Estimated by a model fitted to DFT

Within estimated r2SCAN+rVV10, Li(110) on Ga2O3(0001) (corundum structure) (remark: this method failed a lab check: a work of adhesion's change between two substrates) is found to have a work of separation of 2.57 J/m². ZrS3(001) [P21/m] on AlAsO4(01-12) [P3121] was studied in estimated r2SCAN+rVV10, where its work of separation equals 0.28 J/m². Within estimated r2SCAN+rVV10, Mg(10-11) [P63/mmc] on TaP(103) [I41md] is found to have a work of separation of 1.86 J/m². Within estimated r2SCAN+rVV10, Fm-3m Pd(110) on Fd-3m Fe3O4(100) is found to have a work of separation of 2.67 J/m². Within estimated r2SCAN+rVV10, Au(100) [Fm-3m] on Ba2PbO4(001) [I4/mmm] (remark: this method failed a lab check: work of separation) is found to have a work of separation of 0.89 J/m². Ni(100) [Fm-3m] on Ac(111) [Fm-3m] was studied in estimated r2SCAN+rVV10, where its work of separation equals 3.31 J/m². Within estimated r2SCAN+rVV10, RuO2(101) [P42/mnm] on BaS(100) [Fm-3m] (remark: this method failed a lab check: work of separation) is found to have a work of separation of 0.97 J/m². Within estimated r2SCAN+rVV10, MgAu(110) [Pm-3m] on WSi2(110) [I4/mmm] is found to have a work of separation of 2.33 J/m². Within estimated r2SCAN+rVV10, Ta3N5(001) [Cmcm] on RbDyO2(10-14) [R-3m] is found to have a work of separation of 1.54 J/m². Within estimated r2SCAN+rVV10, Bi3Se4(0001) [R-3m] on Fe(110) [Im-3m] is found to have a work of separation of 2.38 J/m². YSi2(11-20) [P6/mmm] on Ir(100) [Fm-3m] was studied in estimated r2SCAN+rVV10, where its work of separation equals 4.65 J/m². Rh(100) [Fm-3m] on VNi3(001) [I4/mmm] was studied in estimated r2SCAN+rVV10, where its work of separation equals 5.7 J/m².